# Output of a DFT surrogate for real and hypothetical materials

ML-r²SCAN predicts that amorphous Sb79La21 oxide (remark: a learned potential made the glass) has a formation energy of -2.1 eV/atom.

ML-r²SCAN predicts that amorphous SiO2-MgO (46 mol% MgO, balance SiO2) (remark: a learned potential made the glass) has a formation energy of -2.9 eV/atom.

ML-r²SCAN gives amorphous Y2O3-Ta2O5-SiO2 (26.7 mol% Y2O3 and 26 mol% Ta2O5, balance SiO2) (remark: a learned potential made the glass) a formation energy of -3.2 eV/atom.

ML-r2SCAN+D3 predicts that amorphous Se75Si13Sb12 (remark: a learned potential made the glass) has a formation energy of -0.2 eV/atom.

ML-r²SCAN predicts that amorphous Al2O3-Y2O3-SiO2-Ta2O5 (26.1 mol% SiO2, 24.3 mol% Y2O3 and 7.8 mol% Ta2O5, balance Al2O3) (remark: a learned potential made the glass) has a formation energy of -3.3 eV/atom.

ML-r2SCAN+D3 gives amorphous Te65Sb21Ge14 (remark: a learned potential made the glass) a formation energy of 0.0 eV/atom.

ML-r2SCAN+D3 predicts that amorphous As41S59 (remark: a learned potential made the glass) has a formation energy of -0.1 eV/atom.

ML-r²SCAN predicts that amorphous TiO2-doped Ga2O3 (13.1 mol% TiO2) (remark: a learned potential made the glass) has a formation energy of -2.3 eV/atom.

ML-r²SCAN gives amorphous Y2O3-Ta2O5-Ga2O3 (38 mol% Ta2O5 and 22 mol% Ga2O3, balance Y2O3) (remark: a learned potential made the glass) a formation energy of -3.1 eV/atom.

ML-r²SCAN predicts that amorphous Si81Au13Ta6 oxynitride with 14% N (remark: a learned potential made the glass) has a formation energy of -2.5 eV/atom.

ML-r²SCAN gives amorphous Al2O3-SiO2 (40 mol% SiO2, balance Al2O3) (remark: a learned potential made the glass) a formation energy of -3.1 eV/atom.

ML-r2SCAN+D3 gives amorphous Se69Sb31 (remark: a learned potential made the glass) a formation energy of -0.1 eV/atom.

ML-r²SCAN gives amorphous GeOxNy (N/(N+O) = 0.32) (remark: a learned potential made the glass) a formation energy of -1.5 eV/atom.

ML-r2SCAN+D3 gives amorphous S44As38Se18 (remark: a learned potential made the glass) a formation energy of 0.0 eV/atom.

ML-r²SCAN gives amorphous As46Al38Sr16 oxide (remark: a learned potential made the glass) a formation energy of -2.6 eV/atom.

ML-r2SCAN+D3 predicts that amorphous Si10Se74Te16 (remark: a learned potential made the glass) has a formation energy of 0.0 eV/atom.

ML-r²SCAN predicts that amorphous La54Se46 oxynitride with 22% N (remark: a learned potential made the glass) has a formation energy of -2.3 eV/atom.

ML-r2SCAN+D3 predicts that amorphous As66S29Se5 (remark: a learned potential made the glass) has a formation energy of 0.0 eV/atom.

ML-r2SCAN+D3 predicts that amorphous S79Mg12As9 (remark: a learned potential made the glass) has a formation energy of -0.2 eV/atom.

ML-r2SCAN+D3 gives amorphous As52Se48 (remark: a learned potential made the glass) a formation energy of 0.0 eV/atom.

ML-r²SCAN gives amorphous Si52Y31La17 oxide (remark: a learned potential made the glass) a formation energy of -3.4 eV/atom.

ML-r2SCAN+D3 predicts that amorphous Te59As41 (remark: a learned potential made the glass) has a formation energy of 0.1 eV/atom.

ML-r2SCAN+D3 predicts that amorphous Se57Te23Ge20 (remark: a learned potential made the glass) has a formation energy of -0.1 eV/atom.

ML-r²SCAN gives amorphous Al47Si41Sr12 oxynitride with 8% N (remark: a learned potential made the glass) a formation energy of -2.9 eV/atom.